1. Cr2 Nb1 O8 U1 (Cmmm, no. 65): ML-r2SCAN+U incompressibility 214 GPa
2. Ga16 Mg7 O32 Zn1 (I$\bar{4}$, no. 82): ML-r2SCAN incompressibility 161 GPa
3. Ge4 Ir4 Sr3 (Immm, no. 71): ML-r2SCAN incompressibility 108 GPa
4. Au2 Ga2 Zn3 (Pbcm, no. 57): ML-PBEsol incompressibility 101 GPa
5. Ag3 Ga2 Hf2 Zr1 (P6$_3$/mmc, no. 194): ML-r2SCAN incompressibility 122 GPa
6. Ca2 La1 Rh1 Sr1 (P4/mmm, no. 123): ML-r2SCAN incompressibility 29.7 GPa
7. B12 H12 Mn1 (P4$_2$/m, no. 84): ML-r2SCAN incompressibility 16.2 GPa
8. Mg1 Se4 Zn3 (P$\bar{4}$3m, no. 215): ML-r2SCAN incompressibility 60 GPa